Estimated by a model fitted to DFT

diamond, Ag_C bound to a nearest-neighbour C vacancy in the +2 charge state by estimated r2SCAN -> migration energy 8.46 eV
crystalline InGaZnO4, with Ga and Zn ordered in rows, Ba on Ga's site next to Mg on Zn's site by surrogate HSE06 (remark: shallow levels aren't counted) -> location of ε(+1/0) above the valence band edge 0.79 eV
polar orthorhombic HfO2, substitutional Al on the Hf sublattice next to Sr in place of one Hf atom by ML-HSE06 (remark: shallow levels aren't counted) -> -1/-3 thermodynamic level (from VBM) 1.87 eV
wurtzite AlN, complex of Mo at an Al site and the N vacancy by ML-estimated HSE06 (remark: shallow levels aren't counted) -> transition level above valence band (+3/+2) 1.2 eV
Hf0.5Zr0.5O2 in hafnia's polar orthorhombic form, with Hf and Zr in alternate (001) planes, complex of C on the O site and Zn on the Hf site by ML-estimated HSE06 (remark: shallow levels aren't counted) -> ε(0/-4) − E_V 3.71 eV
wurtzite GaN, single C atom replacing Ga adjacent to Ca at a site normally held by Ga by ML-HSE06 -> binding energy (positive if they attract) (between neutral defects) 3.88 eV
α-quartz SiO2, Cu on Si's site next to F on O's site by surrogate HSE06 (remark: shallow levels aren't counted) -> transition level for -1/-2 relative to the VBM 4.2 eV
hexagonal La2O3, P atom occupying an O site next to a vacant La site by estimated HSE06 (remark: shallow levels aren't counted) -> energy of the +2/0 transition above the valence band top 2.9 eV
wurtzite ZnO [P63mc], interstitial Mn directly beside the Ni_i defect by surrogate HSE06 -> binding energy (positive if they attract) (Mn_i(+1) + Ni_i(+1) → Mn_i–Ni_i(+2)) -0.14 eV
ZnS, As_S bound to a nearest-neighbour S vacancy carrying total charge 0, zinc-blende by ML-estimated HSE06 -> migration barrier 2.29 eV
ZrO2 [P42/nmc], vacancy-mediated Hf_Zr (V_Zr partner) [-4], tetragonal by ML-estimated HSE06 -> migration barrier 3.35 eV
h-BN [P63/mmc], extra Fe atom between lattice sites as a nearest neighbour of a single Li atom replacing B by surrogate HSE06 -> binding energy (positive if they attract) (Fermi level at mid-gap) 3.66 eV
germanium, Sr at a Ge site next to a Mn_i interstitial by estimated HSE06 -> binding energy of the neutral pair 1.65 eV
zinc-blende GaAs, nearest-neighbor pair of a nitrogen atom at an interstitial site and sulfur replacing an arsenic atom by estimated HSE06 -> binding energy of the pair in charge state 0 0.88 eV
α-Al2O3, nearest-neighbour configuration of a single Ga atom replacing Al and a single Sc atom replacing Al by surrogate HSE06 -> binding energy (attraction positive) for Ga_Al(0) + Sc_Al(+1) → Ga_Al–Sc_Al(+1) 0.08 eV
SiC [P63mc], F on Si moving with a neighbouring V_Si [-1], 4H by ML-estimated r2SCAN -> energy barrier for diffusion (excluding formation) 6.36 eV